Estimated by a model fitted to DFT

According to estimated r2SCAN, Sc_N bound to a nearest-neighbour N vacancy in TaN (space group P-6m2) (WC-type) has a migration barrier of 4.65 eV.
At the ML-predicted HSE06 level, Sn on the C site paired with a Cl interstitial in diamond shows a pair binding energy for a Fermi level at the conduction band's bottom of 0.91 eV.